Learned estimates of DFT results for known or invented materials:

crystal  symmetry  functional  result
NbMnCo4  F-43m  ML-r2SCAN  average elastic wave velocity vm 3.3 km/s
La₅AsTe₄  #71  ML-r2SCAN  Fermi-surface rms average of vF 6.1 ×10⁵ m/s
Ag₅Al₂  #66  ML-r2SCAN  mean imaginary part of the interband dielectric function from 800 to 2500 nm 32
MgAu₆Sn  #123  ML-r2SCAN  lowest principal unscreened plasma frequency 6.6 eV
Rh₂Mg  #12  ML-r2SCAN  ε′(633 nm) -10
Ta₂RhTe₆  #12  ML-r2SCAN+rVV10  imaginary relative permittivity (2nk) at 633 nm 11
LaCo₂Ni₃  #191  ML-r2SCAN  550 nm reflectance 60 %
MgAlIn₂  #63  ML-r2SCAN  650 nm reflectance 89 %
MnPd₇Sb₂  #139  ML-r2SCAN  current spin polarization 25 %
GaAl₂Se₃  #12  ML-r2SCAN+rVV10 and r2SCAN  total intensity of the IR-active modes 1170 km/mol
La₄PtSTe₂  #166  ML-r2SCAN  E_coh per atom 5.5 eV/atom
Ca₈Y₄CoBi₃O₂₀  #6  ML-r2SCAN+U  predicted band gap volume deformation potential 1.2 eV